Estimated by a model fitted to DFT

compound & theory & remark & result \\
\hline
RuS$_{2}$ (100) (Pa-3)/BaO (100) (Fm-3m) & ML-predicted r2SCAN+rVV10 & - & work of interfacial separation 0.66 J/m² \\
R32 Ni3S2(10-11) on F-43m TiPtGe(110) & ML-predicted r2SCAN+rVV10 & this method failed a lab check: work of separation & work of interfacial separation 2.16 J/m² \\
Y$_{3}$Ge$_{5}$ (011) (Fdd2)/Ac (100) (Fm-3m) & ML-predicted r2SCAN+rVV10 & - & work of interfacial separation 2.39 J/m² \\
Si-terminated V$_{3}$Si (111) with a Ga (010) overlayer & ML-predicted r2SCAN+rVV10 & this method has passed no lab check, and failed one on pairs that react & work of separation (WoS) 2.77 J/m² \\
Fe$_{4}$N (110) (Pm-3m)/GdAlO$_{3}$ (001) (Pnma) & ML-predicted r2SCAN+rVV10 & this method failed a lab check: work of separation & work of interfacial separation 2.66 J/m² \\
SnO2-terminated BaSnO$_{3}$ (001) with a CuPd (110) overlayer & ML-predicted r2SCAN+rVV10 & this method failed a lab check: a work of adhesion's change between two substrates & work of separation (WoS) 1.82 J/m² \\
BiOBr (001) (P4/nmm)/Ca$_{3}$Ti$_{2}$O$_{7}$ (100) (Cmc2$_{1}$) & ML-predicted r2SCAN+rVV10 & - & work of interfacial separation 0.43 J/m² \\
Pnma IrSi(011) on P63mc GaN(11-20) & ML-predicted r2SCAN+rVV10 & this method failed a lab check: work of separation & work of interfacial separation 2.22 J/m² \\